Tl2SrMo2S8 features an ML-estimated C44 of 10.8 GPa.